Surrogate-model predictions for materials that may not exist (not calculations):

* C₁₈H₁₃BF₂N₂O₃ in P1̄: ML-r²SCAN+rVV10 conduction-band effective mass 6 mₑ